formula; space group; system; functional; remark; ionization energy [eV]
As2GaGeO7Zn(001) slab; P-1, no. 2; from the bulk band edges; ML-DFT (r2SCAN); -; 5.9
BaAc2MnTe5; I4/mcm; (112) surface, from the bulk band edges; ML-DFT (r2SCAN); -; 4.9
O6SrW2(100) slab; P21, no. 4; from the bulk band edges; ML-r2SCAN+U; -; 4.6
K2Se3Ti(101) slab; C2/c, no. 15; from the bulk band edges; ML-hybrid DFT (HSE06); -; 5.0
NiO6V2(112) slab; P4122, no. 91; from the bulk band edges; ML-DFT (r2SCAN); -; 8.1
CuS3V(101) slab; Pnma, no. 62; from the bulk band edges; ML-hybrid DFT (HSE06); -; 6.0
Ba2O6TeZn(01-12) slab; R-3m, no. 166; from the bulk band edges; ML-DFT (r2SCAN); -; 4.8
Rb2AgVTe4; Fddd; (001) surface, from the bulk band edges; ML-hybrid DFT (HSE06); -; 4.5
Al5Nd3O12(110) slab; Ia-3d, no. 230; from the bulk band edges; ML-hybrid DFT (HSE06); 4f levels left out; 7.6
CaMg(AsO4)F; C2/c; (10-1) surface, from the bulk band edges; ML-hybrid DFT (HSE06); -; 8.8
O3Yb2(0001) slab; P-3m1, no. 164; from the bulk band edges; ML-hybrid DFT (HSE06); -; 7.2
HgS4Y2(001) slab; I-4m2, no. 119; from the bulk band edges; ML-hybrid DFT (HSE06); -; 6.5